Estimates for ideal, clean interfaces

Calculations on a B$_{13}$C$_{2}$(0001)/NbIr$_{3}$(111) stack with surrogate r²SCAN+rVV10 yield an ideal work of separation of 5.8 J m-2.

Calculations on P-31m Ta2N(10-10) on Immm Ti3B4(001) with surrogate r²SCAN+rVV10 yield an ideal work of separation of 3.65 J m-2.

With surrogate r²SCAN+rVV10, we obtain for a MgPd(100)/YCu$_{5}$(10$\bar{1}$0) stack an ideal work of separation of 3.45 J m-2.

Calculations on a hexagonal BN(0001)/Ba$_{2}$ZrO$_{4}$(001) stack with surrogate r²SCAN+rVV10 yield an ideal work of separation of 0.45 J m-2.

Calculations on a Ta$_{2}$Te$_{3}$(20$\bar{1}$)/Ta$_{2}$N(10$\bar{1}$0) stack with surrogate r²SCAN+rVV10 yield an ideal work of separation of 1.53 J m-2.

With surrogate r²SCAN+rVV10, we obtain for a TiO(001)/Nb$_{5}$Te$_{4}$(110) stack an ideal work of separation of 1.32 J m-2.

With surrogate r²SCAN+rVV10, we obtain for a Cu$_{3}$Sn(021)/SrPd$_{5}$(10$\bar{1}$0) stack an ideal work of separation of 3.11 J m-2.

With surrogate r²SCAN+rVV10, we obtain for P4/nmm ZrSiSe(001) on I4mm BaSrTi2O6(110) [perovskite (100)] (remark: this method failed a lab check: work of separation) an ideal work of separation of 0.53 J m-2.